Machine-learning estimates, not calculations

Within estimated HSE06, F in place of one O atom beside a B atom occupying a Zr site in monoclinic ZrO2 [P21/c] is found to have a reaction energy gain for B_Zr(-2) + F_O(+1) → B_Zr–F_O(-1) of 0.91 eV. Within ML-estimated HSE06, Lu on Hf's site next to interstitial Fe in monoclinic HfO2 is found to have a binding energy (positive if they attract) (between neutral defects) of 3.56 eV. The 1NN complex of Sr at a site normally held by In with interstitial Fe in crystalline InGaZnO4, with Ga and Zn ordered in rows was studied in surrogate HSE06, where its stabilization energy of the pair in Sr_In(0) + Fe_i(+3) → Sr_In–Fe_i(+3) equals 1.4 eV. A complex of Al on the Zr site and a Mn atom at an interstitial site in HfZrO4 [Pc] (an ordered alloy) was studied in estimated HSE06, where its binding energy when E_F lies at the conduction band's bottom equals 0.12 eV. A vacancy of N next to interstitial C in w-AlN was studied in estimated HSE06, where its binding energy (positive if they attract) (v_N(0) + C_i(-2) → v_N–C_i(-2)) equals 2.7 eV. Within ML-predicted r2SCAN, N(S) diffusing via V(S) carrying total charge +3 in ZnS (zinc-blende) is found to have a migration energy of 1.72 eV. Within ML-estimated HSE06, the Sc_Si-Cr_i pair in diamond cubic Si (remark: shallow levels aren't counted) is found to have a E(+1/0) − E_VBM of 0.4 eV. A B_Si substitution paired with substitutional Ge on the Si sublattice in orthorhombic Si2N2O was studied in estimated HSE06, where its binding energy evaluated at the valence band's top equals 0.17 eV. Zinc substituting for gallium paired with a chromium atom at an interstitial site in beta-Ga2O3 was studied in ML-estimated HSE06, where its binding energy for E_F pinned at the host's own trapped hole's level equals 0.61 eV. Interstitial N with a single O vacancy as its nearest neighbour in cuprite (Cu2O) was studied in estimated HSE06, where its complex binding energy for total charge -1 equals 0.96 eV. Within ML-predicted HSE06, an extra, interstitial Li atom beside N in place of one O atom in bixbyite In2O3 (remark: shallow levels aren't counted) is found to have a E(+5/+4) − E_VBM of 0.68 eV. P replacing a N atom beside Br replacing a N atom in wurtzite GaN was studied in ML-HSE06, where its binding energy (positive if they attract) (Br_N(0) + P_N(0) → Br_N–P_N(0)) equals 0.13 eV. Within ML-HSE06, Te in place of one O atom paired with a F interstitial in low quartz (SiO2) (remark: shallow levels aren't counted) is found to have a +1/0 ionization level above the VBM of 3 eV. Within surrogate HSE06, Si substituting for C as a nearest neighbour of Ge occupying one C site in 4H-SiC (remark: shallow levels aren't counted) is found to have a transition level for +1/0 relative to the VBM of 0.83 eV. Within ML-HSE06, a single N interstitial immediately neighbouring interstitial H in bixbyite Sc2O3 (remark: shallow levels aren't counted) is found to have a thermodynamic charge transition level (-1/-2) from the valence band of 4.15 eV. Within estimated HSE, a vanadium interstitial adjacent to zinc replacing gallium in zincblende GaP [F-43m, No. 216] is found to have an E_bind (neutral pair from neutral constituents, positive if bound) of 2.31 eV.